These calculated values have been blurred a little, so none is exact

Task: estimate the approximate HSE06 result for a nearest-neighbor pair of an extra, interstitial H atom and B in place of one N atom in bulk hexagonal BN.
Answer: charge-neutral pair binding energy 3.39 eV